Task: estimate the ML-r2SCAN+U result for the (100) TlMnO<sub>3</sub> surface (C2/c).
Answer: surface energy 0.8 J/m2

Q: What does ML-DFT (r2SCAN) give for Na<sub>4</sub>Ru(NO<sub>2</sub>)<sub>6</sub> (R-3)?
A: The electronic permittivity is 2.7.

Task: estimate the ML-r2SCAN+rVV10 result for C10N10Nb (P21/c).
Answer: predicted band gap 0.6 eV

Q: What does ML-r2SCAN+rVV10 give for the (100) Zn<sub>2</sub>Ge<sub>2</sub>AsP<sub>3</sub> surface (C2) (from the bulk band edges)?
A: The ionization potential is 5.4 eV.

Q: What does ML-DFT (r2SCAN) give for the (110) SiSb<sub>12</sub>O<sub>20</sub> surface (I23)?
A: The surface energy is 0.4 J/m2.

Task: estimate the ML-r2SCAN and r2SCAN+rVV10 result for Cu(OCN)F (Pnma).
Answer: electronic permittivity 3.5

Q: What does ML-r2SCAN+rVV10 with HSE06 band edges give for tetragonal ZnGa<sub>2</sub>S<sub>4</sub>(100) with a tetragonal TiSb<sub>2</sub>(110) overlayer (remark: this method failed a lab check)?
A: The electron barrier is 1.5 eV.

Task: estimate the ML-r2SCAN+rVV10 result for the PtTe/single-layer PtTe<sub>2</sub> contact.
Answer: unrelaxed work of separation 0.4 J/m²

Q: What does ML-DFT (r2SCAN) give for Na₂PdPtO₄ (P4₂/nmc)?
A: The electronic permittivity by r2SCAN is 6.1.

Task: estimate the ML-DFT-PBEsol result for the (112) Ca<sub>2</sub>MoC<sub>2</sub> surface (Pnma).
Answer: work function 3.0 eV

Task: estimate the ML-DFT (r2SCAN) result for KNa2Ag2Cl5 (Fdd2).
Answer: predicted band gap 2.6 eV

Q: What does ML-DFT (r2SCAN) give for the (111) SnTeO<sub>4</sub> surface (P2<sub>1</sub>/c) (from the bulk band edges)?
A: The ionization potential is 6.8 eV.